None of the values below was calculated or measured; each is a machine-learned estimate of what the named method would yield. Some random noise has been added.

ML-predicted r2SCAN+rVV10 predicts the relaxed separation work (lower of the values for leaving the impurity on the film or on the substrate) for Au(111) on rhombohedral trifluoride-type AlF3(11-20) with 4.3 atoms/nm² of H trapped beneath the film (remark: this method failed a lab check: a work of adhesion's change between two substrates) to be about 0.3 J/m2.
[ML-predicted r2SCAN+rVV10] The relaxed film-substrate work of separation for W(110)/wurtzite-type ZnO(10-10) with O at a coverage of 0.36 ML between film and substrate (remark: this method failed a lab check: a work of adhesion's change between two substrates) is 1.5 J/m².
Using ML-predicted r2SCAN, we find that the relaxed separation work (lower of the values for leaving the impurity on the film or on the substrate) for a film of Bi(0001) on Mo2C(111) (ζ-Fe2N structure) with Cr at an areal density of 2.7 nm^-2 at the interface (remark: not checked against measurements) is 1.9 J/m2.
Density functional theory with ML-predicted r2SCAN+rVV10 puts the interfacial work of separation for the Au(111)/Mo-ended Mo3Si(001) (A15 structure) boundary decorated with 7.0e14 Cl atoms per square centimetre (remark: this method has passed no lab check, and failed one on pairs that react) at 0.3 J/m².
Property: interfacial work of separation (both surfaces relaxed, impurity retained by the one that binds it more strongly); system: Au(001) in contact with delafossite-type PtCoO2(01-12) across an interface containing 8.1e14 atoms/cm² of P (remark: this method has passed no lab check, and failed one on pairs that react); ML-predicted r2SCAN+rVV10 value: 1.8 J/m².
Density functional theory with ML-predicted r2SCAN+rVV10 puts the relaxed work of separation (cost per unit area of detaching the film, with the impurity on the more favourable face) for TiN(001) in contact with V2C(110) (ζ-Fe2N structure) across an interface containing H at an areal density of 5.5 nm^-2 (remark: this method has passed no lab check, and failed one on pairs that react) at 2.33 J/m2.
Question: For the Al(111)/AlN(10-10) (wurtzite structure) interface after the addition of 4.9e14 S atoms per square centimetre (remark: not checked against measurements), what is the interfacial work of separation in ML-predicted r2SCAN? Answer: 1.5 J/m2.
For MoB2(10-14) (rhombohedral MoB2 structure) coated with Pd(111), with O impurities at 8.6e14 cm⁻² at the boundary (remark: this method has passed no lab check, and failed one on pairs that react), ML-predicted r2SCAN+rVV10 gives the film-substrate work of separation (including relaxation, with the impurity remaining on the surface where it is more stable) as 1.1 J/m².
For the relaxed separation energy per unit area for a layer of W(110) on a substrate of NbB(010) (CrB structure) with an amount of H equivalent to 3/4 ML sandwiched between them (remark: this method has passed no lab check, and failed one on pairs that react), the ML-predicted r2SCAN+rVV10 value is 4.1 J/m2.
According to ML-predicted r2SCAN, the relaxed separation work (lower of the values for leaving the impurity on the film or on the substrate) for W(110) on Ti-ended Ti5Si3(0001) (Mn5Si3 structure) with a sheet density of 6.3e14 O atoms per cm² between them (remark: not checked against measurements) equals 1.95 J/m².
